Output of a DFT surrogate for real and hypothetical materials (not first-principles results)

Formula; Space group; Functional; Estimated band gap [eV]
cesium thallium titanium oxide (CsTlTiO₃); Cmcm, orthorhombic; ML-DFT-r2SCAN; 3.2